Output of a DFT surrogate for real and hypothetical materials (not simulated directly).

When SiO2/HfO2 (amorphous, oxide dipole layer with La/Ce = 75/25) is calculated with ML-DFT-r2SCAN (remark: a learned potential made the glass; this method failed a lab check; the HfO2 is largely crystalline), the threshold voltage shift ΔVth is -0.578 V.
When a film of FeB4 on InAs(100) is calculated with ML-DFT-r2SCAN, the interface energy per unit area is 1.86 J/m^2.
When single-layer PdS2 contacted by Zn(0001) is calculated with ML-r²SCAN+rVV10, the unrelaxed work of adhesion is 0.48 J/m^2.
We ran ML-r²SCAN+rVV10 with HSE06 band edges on the Cd(0001)/Si3N4(10−10) (β-silicon nitride structure) interface and found that its barrier height ΦBn is 3.47 eV.
We ran ML-DFT-r2SCAN on monoclinic Ca5Mg6 (space group C2/m, #12) and found that its predicted energy gap is 0.00 eV.
When Ti2AlTlSi2O10 (space group P21/c) is calculated with ML-DFT-r2SCAN (remark: without LO-TO splitting), the highest-frequency Γ mode without LO–TO splitting is 1117 1/cm.
We ran ML-DFT-PBEsol on TiIr3Al2 (space group Cmmm) and found that its heat of formation is -0.92 eV per atom.
We ran ML-DFT-r2SCAN on orthorhombic CaP2Pd4 (space group Cmmm, #65) and found that its bulk modulus K is 129 GPa.
We ran ML-r²SCAN+rVV10 on a dilute Hf solute in rhombohedral arsenic (space group R-3m, #166) and found that its solution energy relative to the elemental solute is -0.21 eV.
When rhombohedral CuNa3NiRh2Se8 (space group R3, #146) is calculated with ML-r²SCAN+rVV10, the effective mass of electrons is 0.92 m₀.
When MgSb2Te4 (space group Fd-3m) (at 300 K) is calculated with ML-r²SCAN+rVV10, the kL (no isotope scattering) is 1.53 W/mK.
When monoclinic C10H12AgN5O3 (space group C2/c, #15) is calculated with ML-r²SCAN+rVV10, the effective mass of electrons is 5.3 m₀.